Estimated by a model fitted to DFT

ML-estimated HSE06 predicts that the 1NN complex of the Cu_i defect with a single Zr atom replacing Hf in polar orthorhombic HfO2 (remark: shallow levels aren't counted) has a location of ε(-1/-2) above the valence band edge of 5.61 eV.

surrogate HSE06 predicts that the nearest-neighbour configuration of one Cl atom in an interstitial position and the P_Al substitutional defect in α-Al2O3 (R-3c) has an association energy for P_Al(+2) + Cl_i(+1) → P_Al–Cl_i(+3) of -0.38 eV.

ML-HSE06 predicts that a complex of F at an interstitial site and Pd occupying one C site at nearest-neighbour separation in 4H-SiC (remark: shallow levels aren't counted) has a +1/0 level, VBM-referenced of 1.13 eV.

surrogate HSE06 gives the nearest-neighbour pair of interstitial C and F at an interstitial site in alpha-Ge a binding energy of the 0 complex of 1.26 eV.

ML-r2SCAN predicts that Zn migration by the interstitial mechanism in ZrO2 (P21/c) (monoclinic, charge 0) has a migration enthalpy of 2.24 eV.

surrogate HSE06 gives In on Ga's site next to interstitial Co in wurtzite GaN (remark: shallow levels aren't counted) a thermodynamic +2/+1 level above the valence band of 1.32 eV.

ML-HSE06 predicts that the Si_N-Sn_B complex in cubic BN has a binding energy for E_F pinned at the conduction band's bottom of 0.85 eV.